Output of a DFT surrogate for known or invented materials (not simulated directly)

When amorphous zinc gallium titanium oxide (Ga/(Zn+Ga+Ti) = 0.39, Ti/(Zn+Ga+Ti) = 0.04) is calculated with ML-r2SCAN+rVV10 (remark: a learned potential made the glass), the density is 5.3 g/cm³.

When the CdSe/ZnxMg1−xSe (x = 0.1875) heterojunction, strained to InP (001) is calculated with ML-HSE06 with spin–orbit coupling (remark: this method failed a lab check), the hole barrier from the first layer into the second is 0.7 eV.